ML estimates for possibly hypothetical materials (not calculations).

With ML-DFT (r2SCAN), we obtain for HfZrON2 (I4mm) an energy of formation of -2.3 eV per atom.